| formula | symmetry | system | functional | result |
|---|---|---|---|---|
| BaPdAl9 | P63/mmc | - | ML-r2SCAN | density of electronic states at εF 0.298 per eV per atom |
| Li2VO3 | C2/m, monoclinic | at 300 K | ML-r²SCAN+U | median phonon lifetime (heat-carrying modes) 2.31 ps |